Values estimated by a neural network for real and hypothetical materials

Calculations on the RhPb2/GaN(000-1) contact with ML-r²SCAN yield a γ_int of 1.55 J/m2. With ML-r²SCAN, we obtain for the TiB2/InAs(100) contact a γ_int of 2.15 J/m2. Calculations on the ZrAl3/AlAs(001) contact with ML-r²SCAN yield a γ_int of 1.05 J/m2. Calculations on the CuSe2/β-Ga2O3(001) contact with ML-r²SCAN yield a γ_int of 1.38 J/m2. With ML-r²SCAN, we obtain for Ni2In on Ga2AsP(110) a γ_int of 0.30 J/m2. Calculations on Au5Sn on GaAs(110) with ML-r²SCAN yield a γ_int of 0.46 J/m2. Calculations on TiRu on BeTe(001) with ML-r²SCAN yield a γ_int of 1.37 J/m2. Calculations on the Zr/O-terminated diamond(110) contact with ML-r²SCAN yield a γ_int of -4.91 J/m2. Calculations on the RuB2/InGaP2(110) contact with ML-r²SCAN yield a γ_int of 1.27 J/m2. Calculations on the Tl/AlSb(001) contact with ML-r²SCAN yield a γ_int of 0.54 J/m2. With ML-r²SCAN, we obtain for the VPd2/Cd2SeTe(110) contact a γ_int of 0.62 J/m2. With ML-r²SCAN, we obtain for RhTe2 on InP(110) a γ_int of 0.57 J/m2. Calculations on the AuCu3/ZnTe(001) contact with ML-r²SCAN yield a γ_int of 0.96 J/m2. Calculations on the YSn3/ZnS(001) contact with ML-r²SCAN yield a γ_int of -0.42 J/m2. Calculations on TiSe on SiGe(001) with ML-r²SCAN yield a γ_int of 1.05 J/m2. Calculations on the PdGe/InGaP2(001) contact with ML-r²SCAN yield a γ_int of 0.76 J/m2. With ML-r²SCAN, we obtain for Be4B on In2AsP(001) a γ_int of 1.18 J/m2. With ML-r²SCAN, we obtain for the Ir/ZnO(10-10) contact a γ_int of 2.59 J/m2. With ML-r²SCAN, we obtain for the V3Si/ZnS(110) contact a γ_int of 0.80 J/m2. Calculations on the LaCu2/BAs(001) contact with ML-r²SCAN yield a γ_int of -0.84 J/m2. Calculations on the Zr3Ga2/Ga2AsSb(001) contact with ML-r²SCAN yield a γ_int of -0.08 J/m2. Calculations on the Nb3Ga2/N-terminated diamond(100) contact with ML-r²SCAN yield a γ_int of 2.91 J/m2. With ML-r²SCAN, we obtain for Zr2Si on AlP(110) a γ_int of 0.69 J/m2. With ML-r²SCAN, we obtain for the HfNi2Si2/O-terminated diamond(100) contact a γ_int of -3.20 J/m2. With ML-r²SCAN, we obtain for the YNi3/Si(111) contact a γ_int of -0.67 J/m2. With ML-r²SCAN, we obtain for Gd on H-terminated diamond(110) a γ_int of -0.15 J/m2. With ML-r²SCAN, we obtain for the YH2/ZnO(10-10) contact a γ_int of -3.59 J/m2. With ML-r²SCAN, we obtain for the AgZn/GaSb(100) contact a γ_int of 0.64 J/m2. With ML-r²SCAN, we obtain for the YZn12/InGaAs2(110) contact a γ_int of 0.61 J/m2. Calculations on the LaZn/Si(100) contact with ML-r²SCAN yield a γ_int of -0.53 J/m2. With ML-r²SCAN, we obtain for the Sc3Si5/InP(110) contact a γ_int of 0.12 J/m2. With ML-r²SCAN, we obtain for the Zr3Cu4Si2/4H-SiC(000-1) contact a γ_int of 1.05 J/m2.